Surrogate-model predictions

ML-estimated HSE06 predicts that a Be_i-Li_i pair in cubic C [Fd-3m] (remark: shallow levels aren't counted) has a charge-state transition level (0/-1) under the CBM of 0.23 eV.